# Properties predicted by machine learning for known or invented materials

- melt-quenched amorphous 56.5Al<sub>2</sub>O<sub>3</sub>–17.4La<sub>2</sub>O<sub>3</sub>–26.1SiO<sub>2</sub> (mol%): ML-r2SCAN+rVV10 (remark: a learned potential made the glass) ΔE<sub>form</sub> -3.32 eV per atom
- melt-quenched amorphous 72.6WO<sub>3</sub>–27.4B<sub>2</sub>O<sub>3</sub> (mol%): ML-r2SCAN+rVV10 (remark: a learned potential made the glass) ΔE<sub>form</sub> -2.30 eV per atom
- melt-quenched amorphous 65HfO<sub>2</sub>–30ZrO<sub>2</sub>–5SiO<sub>2</sub> (mol%): ML-r2SCAN+rVV10 (remark: a learned potential made the glass) ΔE<sub>form</sub> -3.68 eV per atom
- amorphous Zr42Nb23Al19Ti16 oxide: ML-r2SCAN+rVV10 (remark: a learned potential made the glass) ΔE<sub>form</sub> -3.32 eV per atom
- melt-quenched amorphous 91Al<sub>2</sub>O<sub>3</sub>–9La<sub>2</sub>O<sub>3</sub> (mol%): ML-r2SCAN+rVV10 (remark: a learned potential made the glass) ΔE<sub>form</sub> -3.29 eV per atom
- amorphous Sb30Ge16Se54: ML-r2SCAN+rVV10 (remark: a learned potential made the glass) ΔE<sub>form</sub> -0.14 eV per atom
- melt-quenched amorphous Si<sub>9</sub>Te<sub>79</sub>S<sub>12</sub>: ML-r2SCAN+rVV10 (remark: a learned potential made the glass) ΔE<sub>form</sub> 0.02 eV per atom
- melt-quenched amorphous 52Al<sub>2</sub>O<sub>3</sub>–29Na<sub>2</sub>O–19P<sub>2</sub>O<sub>5</sub> (mol%): ML-r2SCAN+rVV10 (remark: a learned potential made the glass) ΔE<sub>form</sub> -2.88 eV per atom
- melt-quenched amorphous 56SnO<sub>2</sub>–36WO<sub>3</sub>–8GeO<sub>2</sub> (mol%): ML-r2SCAN+rVV10 (remark: a learned potential made the glass) ΔE<sub>form</sub> -1.90 eV per atom
- amorphous B51Nb49 at 3.463 g/cm³: ML-r2SCAN+rVV10 (remark: a learned potential made the glass) ΔE<sub>form</sub> 0.06 eV per atom
- melt-quenched amorphous 45.3TiO<sub>2</sub>–44.2SiO<sub>2</sub>–10.5La<sub>2</sub>O<sub>3</sub> (mol%): ML-r2SCAN+rVV10 (remark: a learned potential made the glass) ΔE<sub>form</sub> -3.28 eV per atom
- amorphous Al47Ta31Y22 oxynitride with 35% N: ML-r2SCAN+rVV10 (remark: a learned potential made the glass) ΔE<sub>form</sub> -2.63 eV per atom